an ML model of a dielectric-dependent hybrid with spin–orbit coupling gives the LaInO₃/CaZrO₃ heterojunction on PrScO₃(001) (remark: this method failed a lab check) a valence band offset Ev(LaInO₃) − Ev(CaZrO₃) of 0.71 eV.